Machine-learning estimates, not calculations

When the Be-on-Mg substitution adjacent to an empty Mg lattice site in rock-salt MgO is calculated with ML-predicted HSE06, the binding energy (Fermi level at the conduction band's bottom) is 0.24 eV.
When interstitial Co next to interstitial H in cubic In2O3 is calculated with ML-predicted HSE06, the energy gain upon Co_i(+3) + H_i(+1) → Co_i–H_i(+4) is -0.9 eV.
We ran estimated HSE06 on the nearest-neighbour pair of Zr at a site normally held by Si and the Ca-on-Si substitution in alpha-quartz SiO2 (P3221) and found that its binding energy evaluated at the conduction band's bottom is -0.28 eV.
When an extra, interstitial Li atom paired with interstitial Li in 4H-SiC (P63mc) is calculated with estimated HSE06, the binding energy, neutral complex from neutral partners is 1.51 eV.